Estimates for ideal, clean interfaces

TiW(111) [Fd-3m] [bcc (111)]/TiC(100) [Fm-3m] stack / ML-r2SCAN+rVV10 / work of separation 3.3 J/m²
Co(0001) [P63/mmc]/HfO2(111) [Fm-3m] stack / ML-r2SCAN+rVV10 (remark: this method failed a lab check: work of separation) / work of separation 1.1 J/m²
Fm-3m Ca(111) on C2/m Gd3BiO3(001) / ML-r2SCAN+rVV10 (remark: this method failed a lab check: work of separation) / work of separation 1.7 J/m²
interface between Co(0001) and VN(110) / ML-r2SCAN+rVV10 (remark: this method has passed no lab check, and failed one on pairs that react) / work of separation 3.7 J/m²
Nb2Se3(10-1) [P21/m]/Cr2O3(01-12) [R-3c] stack / ML-r2SCAN+rVV10 (remark: this method failed a lab check: work of separation) / work of separation 0.8 J/m²
I4/mcm Ta5Ge3(101) on I41/amd SrCu2O2(100) / ML-r2SCAN+rVV10 (remark: this method failed a lab check: work of separation) / work of separation 2.2 J/m²